Machine-learning estimates (not calculations).

ML-r2SCAN+rVV10 gives monolayer GaTe on TiS2 an unrelaxed work of separation W_sep of 0.2 J m-2.
ML-HSE06+D3 gives Be6V6Zn4SnPo9 (space group R3m) a total (electronic + ionic) dielectric constant of 18.
ML-r²SCAN predicts that the (0001) surface of PbNpF6 (space group R-3) (from the bulk band edges) has an IP of 7.0 eV.
ML-r²SCAN predicts that a (102)-oriented surface of PdGe3P4 (space group I-42m) has a surface energy γ of 0.7 J m-2.
ML-r2SCAN+rVV10 predicts that amorphous Hf28Se26Ti25P21 oxide (remark: a learned potential made the glass) has a dens. of 5.0 g/cm^3.
ML-r²SCAN predicts that Mg6ZnCu6Ni3B12 (space group Cmce) has a shear modulus G of 86 GPa.
ML-r²SCAN predicts that La2CoPt (space group Amm2) has an estimated bandgap of 0.0 eV.
ML-r²SCAN gives K4Ta9O16 (space group C2/m) a shear modulus G of 83 GPa.
ML-r2SCAN with HSE06 band edges predicts that MoPt2Si3 deposited on AlGaN2(0001) (remark: this method failed a lab check) has an electron Schottky barrier of 1.5 eV.
ML-r2SCAN+rVV10 gives a neutral missing In atom (V_In) in In4SbTe3 (space group I4/mmm) (μ_In at the In-rich limit) a formation energy E_f of 0.4 eV.
ML-r2SCAN+rVV10 gives K3Sc4Te8 (space group P63/mmc) a shear modulus G of 16 GPa.
ML-HSE06 predicts that Ra6MnO8 (space group Cmcm) has an estimated bandgap of 2.5 eV.
ML-r²SCAN gives Y3Si5 deposited on β-Ga2O3(100) an interfacial energy γ of -3.4 J m-2.
ML-HSE06 + SOC gives the Ge1−xSnx (x = 0.125)/Si1−xGex (x = 0.6875) interface, coherently strained to (001)-oriented Si0.96875Sn0.03125 (remark: this method failed a lab check) a band offset VBM(Ge0.875Sn0.125) − VBM(Si0.3125Ge0.6875) of 0.6 eV.
ML-r²SCAN gives Y9BMo3N16 (space group I-4) a formation energy from the elements of -1.5 eV per atom.
ML-r2SCAN+U predicts that CaCoHfO4 (space group Imma) has an effective mass of a hole (m*h) of 4 m0.